Mg5Ti4Si3Rh3C4 [Pm, monoclinic]
functional: ML-r²SCAN
resistivity times mean free path along worst axis: 89 ×10⁻¹⁶ Ω m²

Ti2Al2Sn7Pd26 [P3m1, trigonal]
functional: ML-r²SCAN
resistivity times mean free path along worst axis: 62 ×10⁻¹⁶ Ω m²

La5ScSe11 [Pmc21]
functional: ML-r²SCAN+rVV10
resistivity times mean free path along worst axis: 880 ×10⁻¹⁶ Ω m²

Hf2FeRh2 [Immm, orthorhombic]
functional: ML-r²SCAN
resistivity times mean free path along worst axis: 22.3 ×10⁻¹⁶ Ω m²

Co6ZnAl [P4/mmm, tetragonal]
functional: ML-r²SCAN
resistivity times mean free path along worst axis: 11.4 ×10⁻¹⁶ Ω m²

Sc6HfSb2 [P-62m, hexagonal]
functional: ML-r²SCAN+rVV10
resistivity times mean free path along worst axis: 54 ×10⁻¹⁶ Ω m²

Sc5RuCu2 [Pbam]
functional: ML-r²SCAN
resistivity times mean free path along worst axis: 31.3 ×10⁻¹⁶ Ω m²

BaLaTiS4 [Cmcm, orthorhombic]
functional: ML-r²SCAN
resistivity times mean free path along worst axis: 490 ×10⁻¹⁶ Ω m²

Ni14RhCu [Amm2, orthorhombic]
functional: ML-r²SCAN
resistivity times mean free path along worst axis: 9.8 ×10⁻¹⁶ Ω m²

Ba2GaAlAs [P2_1/m, monoclinic]
functional: ML-r²SCAN+rVV10
resistivity times mean free path along worst axis: 258 ×10⁻¹⁶ Ω m²

Sc4PAsSe2 [P2/m, monoclinic]
functional: ML-r²SCAN+rVV10
resistivity times mean free path along worst axis: 19.4 ×10⁻¹⁶ Ω m²

Sc3MnGa5 [Amm2]
functional: ML-r²SCAN
resistivity times mean free path along worst axis: 45.6 ×10⁻¹⁶ Ω m²

LaAg2 [P6/mmm, hexagonal]
functional: ML-r²SCAN
resistivity times mean free path along worst axis: 15.5 ×10⁻¹⁶ Ω m²

Ta4Nb2AlV [Amm2]
functional: ML-r²SCAN
resistivity times mean free path along worst axis: 19.5 ×10⁻¹⁶ Ω m²

V7Mo2 [C2/m, monoclinic]
functional: ML-r²SCAN
resistivity times mean free path along worst axis: 8.5 ×10⁻¹⁶ Ω m²

SrZr5Mg6 [Immm, orthorhombic]
functional: ML-r²SCAN
resistivity times mean free path along worst axis: 42.5 ×10⁻¹⁶ Ω m²